Estimates from a network trained on simulations for real and hypothetical materials:

We ran ML-r²SCAN on Li3Sc3As2S8 (Cm) and found that its shear modulus is 29 GPa.

We ran ML-r²SCAN on cubic SbTi3 and found that its plasma frequency is 2.9 eV.

When magnesium at the germanium position in GeSbSe2 (Pnma) is calculated with ML-r2SCAN+rVV10 with HSE06 band edges (remark: further charges may be stable), the transition level above valence band (+1/0) is 0.0 eV.

We ran ML-r2SCAN+rVV10 with HSE06 band edges on body-centered cubic W(110) on top of cubic PbS(110) (remark: this method failed a lab check) and found that its electron barrier is -0.3 eV.

We ran ML-HSE06 on glassy Sb17Se42Te41 (remark: a learned potential made the glass) and found that its estimated gap without tail states is 1.3 eV.

We ran ML-r2SCAN+U on Ca4Mn2FeCoO10 (P-1) and found that its bulk modulus is 153 GPa.

We ran ML-r2SCAN+rVV10 with HSE06 band edges on P4/nmm SnO(001) on Pnma SrH2(001) and found that its valence offset (film less substrate) is 1.0 eV.

We ran ML-r²SCAN on Au6In2Ir3Ni2Zn22 (I4/mmm) and found that its bulk modulus is 120 GPa.